Calculated results with some random noise added

formula	space group	case	functional	remark	result
rhombohedral lanthanum aluminate	No. 167	La-site Ca next to O-site N	approximate HSE06	Ca_La–N_O(+6) may not be converged; Ca_La–N_O(+5) may not be converged	transition level above valence band (+6/+5) 0.1 eV
diamond cubic Si	Fd-3m	Al on Si's site next to interstitial C	approximate HSE06	Al_Si–C_i(+1) can rearrange into a lower defect; Al_Si–C_i can rearrange into a lower defect	transition level above valence band (+1/0) 0.6 eV
alpha-quartz silica	No. 154	Si-site Al next to Si-site C	approximate HSE06	-	transition level above valence band (+1/0) 0.49 eV
monoclinic zirconia	No. 14	Zr-site Ge next to O-site N	approximate HSE06	Ge_Zr–N_O(+5) has rearranged away from the named sites	transition level above valence band (+5/+4) 0.49 eV
alpha-alumina	-	O-site N next to a missing Al atom	approximate HSE06	N_O–v_Al(+1) can rearrange into a lower defect; N_O–v_Al can rearrange into a lower defect	transition level above valence band (+1/0) 2.09 eV
molybdenite (molybdenum disulfide)	No. 194	S-site P next to a missing Mo atom	approximate HSE06	P_S–v_Mo(0) can rearrange into a lower defect; P_S–v_Mo(-1) can rearrange into a lower defect; P_S–v_Mo can rearrange into a lower defect	transition level above valence band (0/-1) 0.03 eV
zircon-type hafnium silicate	-	O-site N next to Si-site P	approximate HSE06	N_O–P_Si(+6) may not be converged; N_O–P_Si(+5) may not be converged; the host may rearrange around N_O–P_Si(+6)	transition level above valence band (+6/+5) 0.4 eV
wurtzite aluminum nitride	-	N-site S next to Al-site Ti	approximate HSE06	at or just beyond a band edge in HSE06	transition level above valence band (0/-1) 5.77 eV
m-hafnium oxide	-	Hf-site La next to O-site N	approximate HSE06	the host may rearrange around La_Hf–N_O(+3); La_Hf–N_O(+2) has rearranged away from the named sites; the host may rearrange around La_Hf–N_O(+2)	transition level above valence band (+3/+2) 1.94 eV
zinc-blende gallium arsenide	-	As antisite on the Ga site next to Ga-site Mg	approximate HSE06	-	transition level above valence band (+1/0) 0.77 eV
ordered Hf0.5Zr0.5O2	No. 7	Hf-site Al next to H in an interstitial position, ordered alloy	approximate HSE06	-	transition level above valence band (+1/0) 0.29 eV
4H-silicon carbide	-	C-site P next to N in an interstitial position	approximate HSE06	-	transition level above valence band (+2/0) 1.46 eV
rutile tin dioxide	No. 136	O-site F next to Sn-site Zn	approximate HSE06	-	transition level above valence band (0/-1) 1.38 eV
β-silicon nitride	-	Si-site P next to a Si antisite on the N site	approximate HSE06	P_Si–Si_N(-2) can rearrange into a lower defect; some electrons of P_Si–Si_N(-3) may be the host's own; P_Si–Si_N can rearrange into a lower defect	transition level above valence band (-2/-3) 5.5 eV
diamond-cubic germanium	-	As on a lattice site next to As on a lattice site	approximate HSE06	-	transition level above valence band (+1/0) 0.19 eV
α-quartz germanium dioxide	-	Ge-site Si next to a missing Ge atom	approximate HSE06	Si_Ge–v_Ge(0) has rearranged away from the named sites; the host may rearrange around Si_Ge–v_Ge(0); the host may rearrange around Si_Ge–v_Ge(-2); Si_Ge–v_Ge can rearrange into a lower defect	transition level above valence band (0/-2) 3.79 eV